Machine-learning estimates, not calculations

Q: What does surrogate r2SCAN+rVV10 give for LaSn3(100) (Pm-3m) covered by CoGa(110) (Pm-3m)?
A: The work of separation per unit area is 2.1 J m-2.

Q: What does surrogate r2SCAN+rVV10 give for CoSi2(110) (Fm-3m) covered by TiSe2(0001) (P-3m1)?
A: The work of separation per unit area is 1 J m-2.

Q: What does surrogate r2SCAN+rVV10 give for SiO2(001) (I-42d) covered by Ba3SnO(100) (Pm-3m) (remark: this method failed a lab check: work of separation)?
A: The work of separation per unit area is 2.2 J m-2.

Task: estimate the surrogate r2SCAN+rVV10 result for P-62m Pd2Ge(10-10) on I41/amd Sn(100).
Answer: work of separation per unit area 2 J m-2

Q: What does surrogate r2SCAN+rVV10 give for I41/amd Mo2N(101) on Fm-3m KCl(110) (remark: this method failed a lab check: work of separation)?
A: The work of separation per unit area is 0.7 J m-2.

Task: estimate the surrogate r2SCAN+rVV10 result for TiAl3(101) (I4/mmm) covered by Cu2SnTe3(101) (Imm2).
Answer: work of separation per unit area 1.8 J m-2

Q: What does surrogate r2SCAN+rVV10 give for Pm-3m ZrIr3(111) on R-3m Sb2Te2Se(0001) (remark: this method failed a lab check: work of separation)?
A: The work of separation per unit area is 1.7 J m-2.

Task: estimate the surrogate r2SCAN+rVV10 result for AlGaAs2(001) (P-4m2) [zincblende (100)] covered by AgCuS(010) (Cmcm).
Answer: work of separation per unit area 1.1 J m-2